Surrogate-model predictions

At the surrogate HSE level, the Ta-Fe pair (Ta_B–Fe_i) in cubic BAs shows a pairing energy (positive if bound) for E_F at midgap of 0.49 eV.

At the ML-HSE level, In on Ge's site next to interstitial K in diamond-cubic Ge in Fd-3m shows a pairing energy (positive if bound) for In_Ge^{-} + K_i^{+} -> (In_Ge–K_i)^{0} of 0.43 eV.